Task: estimate the ML-r2SCAN result for Cs4CdSb3TeAs2 in P-1.
Answer: bulk modulus 11 GPa

Q: What does ML-r2SCAN give for Te2 W3 in Aem2?
A: The bulk modulus is 43 GPa.

Task: estimate the ML-PBEsol result for Ca1 O15 Ti4 Y4 in P-3c1.
Answer: bulk modulus 186 GPa

Q: What does ML-r2SCAN give for Ca2 Rh12 Sb7 in P-6?
A: The bulk modulus is 151 GPa.

Q: What does ML-r2SCAN give for Ni3 Pd1 Zr8 in C222?
A: The bulk modulus is 121 GPa.

Task: estimate the ML-r2SCAN result for Pt3 Rh1 Sn4 in Pm.
Answer: bulk modulus 138 GPa

Task: estimate the ML-r2SCAN result for Co5 Si1 Zn1 in P4/mmm.
Answer: bulk modulus 174 GPa

Task: estimate the ML-r2SCAN result for Au11 Sb3 in Amm2.
Answer: bulk modulus 104 GPa

Q: What does ML-r2SCAN give for Nb5 Se2 Te2 in P42/n?
A: The bulk modulus is 85 GPa.

Task: estimate the ML-r2SCAN result for Li2 Si1 Te3 in C2/m.
Answer: bulk modulus 24 GPa

Q: What does ML-r2SCAN give for Co4 N1 Pt3 in R3?
A: The bulk modulus is 222 GPa.

Task: estimate the ML-r2SCAN result for S6 Sb2 Zn3 in I-43m.
Answer: bulk modulus 35 GPa

Task: estimate the ML-r2SCAN result for Mg2 Y3 Zn2 in P-1.
Answer: bulk modulus 50 GPa

Task: estimate the ML-r2SCAN result for yttrium dialuminide in I41/amd.
Answer: bulk modulus 76 GPa

Task: estimate the ML-r2SCAN result for Al1 N27 Sc18 Y8 in P3m1.
Answer: bulk modulus 187 GPa

Task: estimate the ML-r2SCAN result for CdSc4Hf(AsO4)6 in R-3.
Answer: bulk modulus 101 GPa

Task: estimate the ML-r2SCAN result for F2 O12 Ta4 Zn3 in P4bm.
Answer: bulk modulus 178 GPa

Task: estimate the ML-r²SCAN+rVV10 result for Ga3 S3 Si6 Te2 in R-3m.
Answer: bulk modulus 40 GPa

Task: estimate the ML-r2SCAN result for Al2 Cu5 Pt2 Ti1 Zn7 in P3m1.
Answer: bulk modulus 140 GPa

Task: estimate the ML-r2SCAN result for Nb11 Sn8 in Pnma.
Answer: bulk modulus 142 GPa

Task: estimate the ML-r2SCAN result for Bi3 Hg5 O12 in P-62m.
Answer: bulk modulus 104 GPa

Q: What does ML-r²SCAN+rVV10 give for Bi3 F1 O2 S2 in I4mm?
A: The bulk modulus is 80 GPa.

Task: estimate the ML-r2SCAN result for yttrium oxyselenide in Pbcn.
Answer: bulk modulus 102 GPa

Task: estimate the ML-r2SCAN result for Co11 Ni4 Pd6 Si11 in P21/c.
Answer: bulk modulus 208 GPa